Estimated by a model fitted to DFT

We ran ML-predicted HSE06 on a nearest-neighbor pair of substitutional niobium on the silicon sublattice and a magnesium atom occupying a silicon site in β-Si3N4 and found that its binding energy evaluated at the conduction band's bottom is -1.05 eV.
When Zn occupying one La site as a nearest neighbour of an interstitial O atom in rhombohedral perovskite LaAlO3 is calculated with surrogate HSE06 (remark: shallow levels aren't counted), the transition level above valence band (+2/+1) is 0.3 eV.
When La replacing a Zn atom next to Re substituting for Zn in zinc-blende ZnS is calculated with ML-HSE06, the binding energy (positive if they attract) (La_Zn(+1) + Re_Zn(0) → La_Zn–Re_Zn(+1)) is 0.23 eV.
When Te_O + V_O complex in charge state 0 in BeO (space group P63mc) (wurtzite) is calculated with surrogate r2SCAN, the activation energy for migration is 5.59 eV.
We ran ML-estimated HSE06 on N on O's site next to Sr on Sn's site in rutile SnO2 and found that its pair binding energy at total charge +1 is 3.21 eV.
We ran ML-estimated HSE06 on the first-neighbour pair formed by a single Si atom replacing Al and Be substituting for Al in corundum (Al2O3) and found that its binding energy for Be_Al(-1) + Si_Al(+1) → Be_Al–Si_Al(0) is 0.64 eV.
When one P atom in place of a host Ga atom and the Sc-on-Ga substitution side by side in beta-Ga2O3 is calculated with surrogate HSE06, the binding energy of the pair in charge state 0 is 0.24 eV.
When the nearest-neighbour pair of P substituting for O and the Be_Ge substitutional defect in alpha-quartz GeO2 (space group P3121) is calculated with estimated HSE06 (remark: shallow levels aren't counted), the thermodynamic charge transition level (0/-1) from the valence band is 3.54 eV.
When the P_O-K_i complex in alpha-quartz SiO2 (space group P3221) is calculated with surrogate HSE06 (remark: shallow levels aren't counted), the location of ε(0/-2) above the valence band edge is 7.29 eV.
When Mg substituting for Ga and one Co atom in an interstitial position on neighbouring sites in zinc-blende GaAs is calculated with surrogate HSE06, the binding energy for Mg_Ga(-1) + Co_i(+1) → Mg_Ga–Co_i(0) is 0.47 eV.
We ran ML-HSE06 on a nearest-neighbor pair of W in place of one Al atom and an In_Al substitution in wurtzite AlN (space group P63mc) and found that its binding energy for all-neutral constituents is 0.06 eV.
When Zr_int(+4) in GaN (space group P63mc) (wurtzite) is calculated with ML-predicted r2SCAN, the migration barrier is 1.7 eV.
We ran ML-estimated HSE06 on a Ni interstitial beside Ag at a Hf site in HfSiO4 (space group I41/amd) (remark: shallow levels aren't counted) and found that its transition level above valence band (+2/+1) is 0.66 eV.
We ran ML-predicted HSE06 on tantalum migration by the interstitial mechanism in ZrO2 (space group P42/nmc) (tetragonal, charge 0) and found that its kinetic barrier to long-range diffusion is 1.8 eV.
We ran ML-predicted HSE06 on interstitial Cu in the first coordination shell of substitutional Ta on the Hf site in monoclinic HfO2 and found that its defect-pair binding energy for Ta_Hf(+1) + Cu_i(+2) → Ta_Hf–Cu_i(+3) is -0.36 eV.
We ran surrogate HSE06 on the Hf interstitial, q = +4 in bixbyite Sc2O3 and found that its migration barrier is 2.26 eV.
We ran ML-estimated r2SCAN on N migration by the interstitial mechanism in GaP (space group F-43m) (zinc-blende, charge -1) and found that its migration barrier is 1.49 eV.
When Sc replacing a Ca atom next to Y replacing a Ca atom in CaF2 (space group Fm-3m) is calculated with ML-estimated HSE06, the binding energy (positive if they attract) (between neutral defects) is 1.14 eV.
We ran ML-HSE06 on a nearest-neighbor pair of interstitial hydrogen and interstitial iron in MgO (space group Fm-3m) and found that its binding energy (attraction positive) for Fe_i(+1) + H_i(+1) → Fe_i–H_i(+2) is -0.16 eV.
We ran ML-predicted HSE06 on Nb substituting for Mo in the first coordination shell of one Cl atom in an interstitial position in bulk 2H-MoS2 and found that its charge-neutral pair binding energy is 1.62 eV.
When Al on Y's site next to S on O's site in cubic Y2O3 (space group Ia-3) is calculated with ML-estimated HSE06 (remark: shallow levels aren't counted), the E(+4/+2) − E_VBM is 1.32 eV.
We ran ML-estimated HSE06 on the B_Ge-Sn_Si pair in SiGe, ordered as zinc blende (the real alloy is random) and found that its charge-neutral pair binding energy is 0.2 eV.
We ran ML-predicted HSE06 on the Cl_O-Cl_O complex in cuprite Cu2O and found that its binding energy (positive if they attract) (between neutral defects) is 0.67 eV.
We ran ML-predicted HSE06 on a single S atom replacing O and Si at a site normally held by La side by side in hexagonal La2O3 and found that its reaction energy gain for S_O(+6) + Si_La(+1) → S_O–Si_La(+7) is 1.19 eV.